{"compound": "tetragonal Hf2Nb5Tc", "space_group": "P4/mmm, no. 123", "method": "ML-DFT (r2SCAN)", "mean interband ε″ (800–2500 nm)": 43.1}
{"compound": "orthorhombic Ni2PdGe", "space_group": "Cmcm, no. 63", "method": "ML-DFT (r2SCAN)", "mean interband ε″ (800–2500 nm)": 37.6}